# ML estimates for known or invented materials (not simulated directly)

ML-r²SCAN+rVV10 gives 1L GeS supported on Bi(01-12) an unrelaxed work of separation W_sep of 0.41 J/m2.
ML-r²SCAN+rVV10 gives 1L α-In2Se3 (octahedral In down) supported on IrO2(110) an unrelaxed work of separation W_sep of 0.96 J/m2.